Task: estimate the ML-HSE result for BaTa2O6 (barium metatantalate) (#83).
Answer: electronic contribution to the dielectric constant 4.40

Q: What does ML-r2SCAN and r2SCAN+rVV10 give for AgIn4GaTe8 (#15)?
A: The electronic contribution to the dielectric constant is 9.7.

Task: estimate the ML-HSE result for Cs2Sn3B12Cl18 (#150).
Answer: electronic contribution to the dielectric constant 3.03

Task: estimate the ML-r²SCAN result for zincospiroffite (Zn2Te3O8).
Answer: electronic contribution to the dielectric constant 4.12

Task: estimate the ML-r²SCAN result for Ca2OsH6 (#225).
Answer: electronic contribution to the dielectric constant 4.24

Task: estimate the ML-r²SCAN result for MgSiN2 (magnesium silicon nitride) (#33).
Answer: electronic contribution to the dielectric constant 4.11

Task: estimate the ML-r2SCAN+U and HSE06 result for Ti6Ni3Sb3P3O23 (#14).
Answer: electronic contribution to the dielectric constant 4.13

Task: estimate the ML-r²SCAN result for ordered BaSr0.5Ca1.5WN4 (#164).
Answer: electronic contribution to the dielectric constant 5.06

Q: What does ML-HSE give for ZnH3I2ClO (#2)?
A: The electronic contribution to the dielectric constant is 3.20.

Task: estimate the ML-r2SCAN and r2SCAN+rVV10 result for FeSe2 (iron diselenide) (#14).
Answer: electronic contribution to the dielectric constant 18.4

Q: What does ML-HSE give for NaBaSb (#62)?
A: The electronic contribution to the dielectric constant is 8.2.

Q: What does ML-r2SCAN and r2SCAN+rVV10 give for K9Rb2BaTe3Au7 (#62)?
A: The electronic contribution to the dielectric constant is 5.08.

Q: What does ML-HSE give for Li3NbO4 (lithium orthoniobate) (#12)?
A: The electronic contribution to the dielectric constant is 3.75.

Task: estimate the ML-HSE result for Be(N3)2 (beryllium azide) (#109).
Answer: electronic contribution to the dielectric constant 2.52

Q: What does ML-HSE06, on the structure from r2SCAN give for LaGa3(BO3)4 (#155)?
A: The electronic contribution to the dielectric constant is 3.25.

Task: estimate the ML-r²SCAN result for SrNdInO4 (#107).
Answer: electronic contribution to the dielectric constant 4.08